Values estimated by a neural network for materials that may not exist (not first-principles results)

When Cu2KPO4 in P4/nmm is calculated with ML-r²SCAN+rVV10, the formation energy per atom is -1.7 eV/atom.
When P2O5(100) (Pnma)/Mg2Si(110) (Fm-3m) is calculated with ML-r²SCAN+rVV10 (remark: this method failed a lab check), the work per unit area to separate the interface into two free surfaces is 0.4 J/m².
We ran ML-HSE06 on the V_O defect in GaInAg2O4 in P-3m1 (remark: further charges may be stable) and found that its (+1/0) CTL above the VBM is 1.2 eV.
When La3SrGe8 in C2/c is calculated with ML-r²SCAN (remark: without LO-TO splitting), the highest phonon wavenumber at q = 0 (without LO–TO splitting) is 232 cm⁻¹.